Estimated by a model fitted to DFT

* Fm-3m Pb(100) on Pnnm Ti2Se(100): ML-predicted r²SCAN+rVV10 work of separation W_sep 1.94 J/m^2
* interface between Li(110) and B-type pentoxide-structured Ta₂O₅(110): ML-predicted r²SCAN+rVV10 (remark: this method failed a lab check: a work of adhesion's change between two substrates) work of separation W_sep 2.15 J/m^2
* HfGe₂(001) (Cmcm) on top of Pd(110) (Fm3̄m): ML-predicted r²SCAN+rVV10 work of separation W_sep 3.89 J/m^2
* P4/mmm TiAl(110) on Fm-3m Rb2S(110): ML-predicted r²SCAN+rVV10 (remark: this method failed a lab check: work of separation) work of separation W_sep 0.68 J/m^2
* Pm-3m NdCd(111) on R-3m Bi(0001): ML-predicted r²SCAN+rVV10 work of separation W_sep 1.65 J/m^2
* RuB₂(100) (Pmmn) on top of NbSi₂(101̄0) (P6₂22): ML-predicted r²SCAN+rVV10 work of separation W_sep 3.74 J/m^2
* LaPt₂(110) (Fd3̄m) on top of Cu₂SnS₃(010) (Cc): ML-predicted r²SCAN+rVV10 (remark: this method failed a lab check: work of separation) work of separation W_sep 2.37 J/m^2
* Ti₃SiC₂(0001) (P6₃/mmc) on top of ThNi₂(0001) (P6/mmm): ML-predicted r²SCAN+rVV10 work of separation W_sep 5.17 J/m^2
* interface between Pt₃Sn(111) and Ti-terminated tetragonal perovskite-structured PbTiO₃(100): ML-predicted r²SCAN+rVV10 (remark: this method failed a lab check: a work of adhesion's change between two substrates) work of separation W_sep 1.1 J/m^2
* Pmmn CuTe(001) on I4/mmm In(110): ML-predicted r²SCAN+rVV10 work of separation W_sep 0.43 J/m^2
* SnO₂(110) (P4₂/mnm) on top of Lu₂Si₂O₇(010) (C2/m): ML-predicted r²SCAN+rVV10 work of separation W_sep 1.2 J/m^2
* Ag₂SiS₃(101̄) (P2₁/c) on top of BP(111)B (F4̄3m): ML-predicted r²SCAN+rVV10 work of separation W_sep 0.92 J/m^2
* MgGeAs₂(001) (I4̄2d) on top of CdSnAs₂(100) (I4̄2d): ML-predicted r²SCAN+rVV10 work of separation W_sep 1.09 J/m^2
* Fm-3m LiF(100) on Immm Rb2PtS2(011): ML-predicted r²SCAN+rVV10 work of separation W_sep 0.29 J/m^2
* P63/mmc Nb2AlC(0001) on P-43m Cu3TaSe4(100): ML-predicted r²SCAN+rVV10 (remark: this method failed a lab check: work of separation) work of separation W_sep 2.26 J/m^2
* ScPt₃(110) (Pm3̄m) on top of Rh(100) (Fm3̄m): ML-predicted r²SCAN+rVV10 work of separation W_sep 4.66 J/m^2
* interface between V(110) and C49-structured HfSi₂(111): ML-predicted r²SCAN+rVV10 (remark: this method has passed no lab check, and failed one on pairs that react) work of separation W_sep 4.55 J/m^2
* Cmc21 Ca3Ti2O7(100) on Fm-3m RbI(100): ML-predicted r²SCAN+rVV10 work of separation W_sep 0.36 J/m^2
* P63/mmc CuS(0001) on Fm-3m NiSi2(111): ML-predicted r²SCAN+rVV10 work of separation W_sep 2.01 J/m^2
* F-43m ScAuSn(110) on Pnnm CaBr2(100): ML-predicted r²SCAN+rVV10 work of separation W_sep 0.63 J/m^2
* Ti₈Se₃(001) (C2/m) on top of NbSb₂(001) (C2/m): ML-predicted r²SCAN+rVV10 work of separation W_sep 2.77 J/m^2
* Ag(110) (Fm3̄m) on top of HfSi(210) (Pnma): ML-predicted r²SCAN+rVV10 work of separation W_sep 2.04 J/m^2
* C2/m Nb2Se(001) on P3121 BeF2(10-11): ML-predicted r²SCAN+rVV10 (remark: this method failed a lab check: work of separation) work of separation W_sep 0.61 J/m^2
* interface between Ce(111) and SiO₂(111) (α-cristobalite type): ML-predicted r²SCAN+rVV10 (remark: this method failed a lab check: a work of adhesion's change between two substrates) work of separation W_sep 1.55 J/m^2